Machine-learning estimates, not calculations

{"formula": "BiO2 (100) covered by BaAg5 (11-21)", "xc": "ML-estimated r2SCAN+rVV10", "remark": "this method failed a lab check: work of separation", "work per unit area to separate the interface into two free surfaces [J m-2]": 1.69}